Compound  Space group  Case  Theory  Remark  Result
Ru  Im-3m  dilute Rh solute  ML-DFT-r2SCAN  -  enthalpy of solution from the pure element 0.03 eV
(001) Ge4 Sc2 Ta3 surface  Pnma  -  ML-DFT-r2SCAN  -  workfunction 4.07 eV
BaTi0.75Hf0.25O3/LaScO3 heterostructure grown on Ba0.5Ca0.5HfO3(001)  -  -  an ML model of a dielectric-dependent hybrid with spin–orbit coupling  this method failed a lab check  conduction band offset Ec(LaScO3) − Ec(BaHf0.25Ti0.75O3) 2.64 eV
Im-3m Mo(100) on I-42d MgSiAs2(100)  -  -  ML-r2SCAN+rVV10  this method failed a lab check  work of separation 3.34 J/m2
Cr2 O9 Se2  P21/c  -  ML-DFT-r2SCAN  -  clamped-ion permittivity ε∞ computed with the r2SCAN functional 4.82
NaBiPt2O4  P4/nmm  -  ML-DFT-r2SCAN  -  electron band mass 0.48 m_0
amorphous gallium tin oxide (Ga0.53Sn0.47O1.735)  -  -  ML-r2SCAN+rVV10  a learned potential made the glass  density 6.03 g/cc
Mn6VO8  Fm-3m  -  ML-r2SCAN+U and HSE06  -  total (electronic + ionic) dielectric constant 16.0
SiO2(01-11) (P3221)/GaGeTe(0001) (R-3m) heterojunction, lattice match 2  -  -  ML-r2SCAN+rVV10 with HSE06 band edges  -  valence band offset Ev(SiO2) − Ev(GaGeTe) -4.39 eV
Hf5Si3 deposited on Si(111), with As segregation  -  -  ML-r2SCAN with HSE06 band edges  this method failed a lab check  n-type barrier height 0.40 eV
Ag8 F32 Li1 Na3 Rh4  P-3m1  -  ML-DFT-HSE06  -  estimated VBM–CBM gap 0.00 eV
amorphous Si63La23Y14 oxide  -  -  an ML model of a learned potential  -  density 3.69 g/cc
a-SiO2/(Th,Be)Ox/a-HfO2 (Th:Be = 75:25 in the interlayer)  -  -  ML-DFT-r2SCAN  a learned potential made the glass; this method failed a lab check; the HfO2 is largely crystalline  change in threshold voltage -0.318 V
Ti1 Zn5 Zr2  I4/mmm  -  ML-DFT-r2SCAN  -  ωp 2.87 eV
Ti2TlC MAX phase  -  -  ML-DFT-r2SCAN  -  heat of formation -0.69 eV atom⁻¹
amorphous Te-Si-Sb (31 at.% Si and 24 at.% Sb, balance Te)  -  -  ML-r2SCAN+rVV10  a learned potential made the glass  elastic modulus 25.2 GPa
Nb6 Ta5 Ti1  Immm  -  ML-DFT-r2SCAN  -  ωp 6.27 eV
elpasolite Cs2KLuF6  -  -  ML-r2SCAN+rVV10  -  heat of formation -3.66 eV atom⁻¹
amorphous Hf0.9Tb0.1O1.95 on GaN  -  -  ML-r2SCAN with hybrid band edges  a learned potential made the glass; this method failed a lab check; 4f levels left out  conduction-band offset ΔEc (barrier for electrons) 1.85 eV
Sr3BiSe  Pm-3m  Sr migration by the interstitial mechanism, charge: 2, path: the easiest  ML-r2SCAN on a learned potential's paths  -  barrier height for migration 0.36 eV
BP(110) with a Pb(001) overlayer  -  -  ML-r2SCAN+rVV10 with HSE06 band edges  -  n-type barrier height 1.28 eV
I-doped Al at 550 K  -  -  ML-DFT-r2SCAN  -  grain boundary segregation free energy -1.79 eV
Mg2 Rh1 Te1  Cmcm  -  ML-DFT-r2SCAN  -  ωp 3.74 eV
Al4 Er1 Mn1  Pbam  -  ML-DFT-r2SCAN  -  B0 89 GPa
BN(110) (F-43m)/ScAlN2(110) (Pmc21) [wurtzite (10-10)] heterojunction  -  -  ML-r2SCAN+rVV10 with HSE06 band edges  -  valence band offset Ev(BN) − Ev(ScAlN2) -0.16 eV
1L TiS3 in contact with Pb(111)  -  -  ML-r2SCAN+rVV10  -  work of adhesion W_adh for rigid separation 0.50 J/m2
amorphous niobium magnesium indium silicon oxide (Nb0.53Mg0.22In0.19Si0.06O1.95)  -  -  ML-r2SCAN+rVV10  a learned potential made the glass  density 4.72 g/cc
F5 K2 Li1 Pd1  P4/mbm  -  ML-DFT-HSE06  -  high-frequency dielectric constant 2.27
(1-10) K8 Mo6 O24 Th1 surface  P-1  from the bulk band edges  ML-DFT-r2SCAN  -  ionization potential 6.43 eV
amorphous SiO2/HfO2 with an oxide layer of 75% Ba and 25% Na  -  -  ML-DFT-r2SCAN  a learned potential made the glass; this method failed a lab check; the HfO2 is largely crystalline  change in threshold voltage -1.452 V
(10-10) Si1 Te5 surface  P-3m1  -  ML-r2SCAN+rVV10  -  workfunction 4.74 eV
Al13H12MnN8  P-1  -  ML-DFT-HSE06  -  estimated VBM–CBM gap 1.71 eV